Surrogate-model predictions

Formula, Theory, Remark, Work of separation [J m-2]
cubic ErNiSb(110) on orthorhombic CaBr₂(110), ML-r2SCAN+rVV10, -, 0.6
hexagonal Nb₃Se₄(101̄0) on tetragonal CuGaSe₂(101), ML-r2SCAN+rVV10, this method failed a lab check: work of separation, 0.9
hexagonal NdGa₂(101̄2) on orthorhombic LaOS(201), ML-r2SCAN+rVV10, this method failed a lab check: work of separation, 1.9
orthorhombic Nb₃B₄(101) on rhombohedral PdCoO₂(011̄5), ML-r2SCAN+rVV10, -, 4.4
P63mc PbI2(0001) on F-43m BeTe(110), ML-r2SCAN+rVV10, -, 0.2
orthorhombic Pd₇Se₄(110) on tetragonal CuAlSe₂(101), ML-r2SCAN+rVV10, this method failed a lab check: work of separation, 1.1
tetragonal Zr₅Te₄(100) on cubic Ca₃PN(110), ML-r2SCAN+rVV10, this method failed a lab check: work of separation, 0.4
cubic CoAl(111) on cubic Pt(100), ML-r2SCAN+rVV10, -, 5
hexagonal Ru₇B₃(112̄0) on hexagonal Ti₅Si₃(101̄0), ML-r2SCAN+rVV10, -, 5.7
hexagonal Ta₂GaC(0001) on cubic RbI(110), ML-r2SCAN+rVV10, this method failed a lab check: work of separation, 0.5
Cmcm HfTe5(010) on Fm-3m Rh(110), ML-r2SCAN+rVV10, -, 2
Fm-3m Co2MnSn(100) on P4/mmm CoPt(001), ML-r2SCAN+rVV10, -, 4.5